# Approximate values from a learned model (not simulated directly)

ML-r2SCAN+rVV10 with HSE06 band edges run on monoclinic ordered AgAlTe1.5Se0.5 (C2, #5), H_i, under the most favorable growth conditions for the defect (remark: further charges may be stable) finished: formation energy for EF in the middle of the band gap = 1.6 eV
ML-r²SCAN run on tetragonal SiNiC (P4/nmm, #129) finished: heat of formation = 0.1 eV/atom
ML-r2SCAN+rVV10 with HSE06 band edges run on fcc Au(100)/hexagonal BeO(10-10) interface (remark: this method failed a lab check) finished: Ec − EF at the interface = 5.5 eV
ML-r2SCAN+rVV10 run on Sc3InN4 (R-3m) finished: K0 = 204 GPa
ML-HSE run on Zn4Te3Se (P-43m), Li on Zn's site (remark: further charges may be stable) finished: (0/−) CTL above the VBM = 0.1 eV
ML-r2SCAN and r2SCAN+rVV10 run on rhombohedral LaCsSe2 (R-3m, #166) finished: high-frequency dielectric constant = 4.9
ML-r²SCAN run on orthorhombic Pt3Ni5 (Cmmm, #65), Vac_Pt (q = 0), μ_Pt at the Pt-rich limit finished: defect formation enthalpy ΔHf = 1.8 eV
ML-r²SCAN run on MoIr deposited on a-ZrO2 (remark: a learned potential made the glass) finished: work of adhesion Wad for rigid separation = 3.0 J m⁻²
ML-r2SCAN+rVV10 run on monoclinic GaZn2AgSe2S2 (Cm, #8), (010) slab finished: surface energy γ = 0.5 J m⁻²
ML-HSE run on orthorhombic InCs2Cl5 (Pnma, #62) finished: predicted band gap = 4.6 eV
ML-r2SCAN+rVV10 run on amorphous Al0.44Zr0.35Hf0.21O0.56N0.81 (remark: a learned potential made the glass) finished: E_form = -2.3 eV/atom
ML-HSE06+SOC run on AlxGa1−xN (x = 0.1875)–MgxZn1−xO (x = 0.1875) heterointerface (substrate: ZnO(0001)) (remark: this method failed a lab check) finished: valence band offset (Al0.1875Ga0.8125N relative to Mg0.1875Zn0.8125O) = 0.0 eV
ML-r²SCAN run on monoclinic RhAgO2 (P21/m, #11), Vac_O (q = 0), μ_O at the O-rich limit finished: defect formation enthalpy ΔHf = 2.7 eV
ML-r²SCAN run on Hf3Ba deposited on a-HfSiO4 (remark: a learned potential made the glass) finished: work of adhesion Wad for rigid separation = 2.2 J m⁻²
ML-r²SCAN run on La3In2Al3O12 (Ia-3d) finished: valence-band hole effective mass = 5 m₀
ML-r²SCAN run on monoclinic Pb2PaZrHfO10 (P21, #4) finished: valence-band hole effective mass = 2.7 m₀
ML-r2SCAN+rVV10 with HSE06 band edges run on ML WS2/Ta(110) (remark: this method failed a lab check) finished: Ec − EF at the interface = 0.8 eV
ML-r2SCAN+rVV10 run on Ti-terminated Mn5Si3-type Ti5Si3(0001) covered by CuZn(110) (remark: this method failed a lab check) finished: work of separation = 3.0 J m⁻²
ML-HSE run on orthorhombic dysprosium(III) selenide (Dy2Se3) (Fddd, #70), (010) slab, from the bulk band edges (remark: 4f levels left out) finished: IP = 5.8 eV
ML-r²SCAN run on IrSi/AlAs(110) contact finished: interface energy = 1.3 J m⁻²
ML-r2SCAN+rVV10 run on orthorhombic V2MoO8(010) on a hexagonal InN(11-20) substrate (remark: this method failed a lab check) finished: work of separation = 1.5 J m⁻²
ML-rev-vdW-DF2 run on orthorhombic RhTe5 (Cmcm, #63) finished: predicted band gap = 0.0 eV
ML-HSE run on trigonal Mg3Rb12K9HCl26 (P-3m1, #164) finished: predicted band gap = 5.2 eV
ML-r2SCAN+rVV10 run on RbAgThTe3 (P212121), (010) surface finished: surface energy γ = 0.4 J m⁻²
ML-r2SCAN+rVV10 with HSE06 band edges run on cubic YN(100) covered by monoclinic TiS3(10-1) finished: valence band offset (TiS3 relative to YN) = -0.3 eV
an ML model of a dielectric-dependent hybrid+SOC run on BaxCa1−xHfO3 (x = 0.5)–BiGaxLu1−xO3 (x = 0.5) heterointerface (substrate: Ba0.5Ca0.5Hf0.75Ge0.25O3(001)) (remark: this method failed a lab check) finished: conduction band offset (BiGa0.5Lu0.5O3 relative to Ba0.5Ca0.5HfO3) = -1.2 eV
ML-r2SCAN+rVV10 run on trigonal Bi3TeS2 (P-3m1, #164), Te–Bi antisite pair, charge: 0 finished: defect formation energy E_form of a closely spaced antisite pair = 0.4 eV
ML-RPBE run on cubic boron arsenide (BAs) (F-43m, #216), (110) slab finished: O adsorption energy (RPBE) = 0.0 eV
ML-r²SCAN run on orthorhombic Ga4Se3 (Pnnm, #58) finished: predicted band gap = 0.7 eV
ML-GGA-PBEsol run on cubic Zn2PdRh (Fm-3m, #225), (110) slab finished: work function φ = 4.9 eV
ML-r2SCAN+rVV10 run on triclinic C6H8Cu2I2B2 (P-1, #2) finished: valence-band hole effective mass = 4 m₀
ML-HSE run on Sm2HfS5 (Pnma) (remark: 4f levels left out) finished: predicted band gap = 2.0 eV